Machine-learning estimates, not calculations

crystal; case; functional; binding energy (positive if they attract) (Ag_Ge(-1) + As_Ge(+1) → Ag_Ge–As_Ge(0)) [eV]
germanium; As atom occupying a Ge site beside an Ag_Ge substitution; estimated HSE06; 0.83